Estimates from a network trained on simulations.

crystal  method  dens. [g/cm3]
As₃₃Sb₁₄Se₂₉Te₂₄ glass  an ML model of a learned potential  5.01
amorphous magnesium silicon titanium oxynitride (Mg0.51Si0.36Ti0.13O1.084N0.271)  an ML model of a learned potential  2.95
amorphous Al0.44Mg0.36Si0.2O1.42  an ML model of a learned potential  2.75
amorphous Si52Mg48 oxynitride with 16% N  an ML model of a learned potential  2.71
amorphous silicon lanthanum tantalum titanium oxynitride (Si0.69La0.18Ta0.08Ti0.05O1.037N0.609)  an ML model of a learned potential  4.00
amorphous aluminum silicon oxynitride (Al0.69Si0.31O0.952N0.469)  an ML model of a learned potential  2.89
amorphous Te0.69Se0.15Ge0.11As0.05  an ML model of a learned potential  5.28
amorphous Si0.63Y0.27La0.1O1.81  an ML model of a learned potential  3.50
amorphous Sc0.46Mg0.43Si0.11O1.34  an ML model of a learned potential  3.39
amorphous gallium scandium tantalum oxynitride (Ga0.63Sc0.24Ta0.13O1.048N0.388)  an ML model of a learned potential  4.99
amorphous Se0.72As0.28  an ML model of a learned potential  4.21
amorphous Ge0.72Sr0.28O1.72  an ML model of a learned potential  3.83